Properties predicted by machine learning for possibly hypothetical materials (not first-principles results)

Crystal  Functional  Remark  Valence band offset (In<sub>0.1875</sub>Al<sub>0.8125</sub>N relative to In<sub>0.0625</sub>Al<sub>0.9375</sub>N) [eV]
InAlN (In content 18.75%)/InAlN (In content 6.25%) on GaN(0001)  ML-HSE06 with spin–orbit coupling  this method failed a lab check  0.20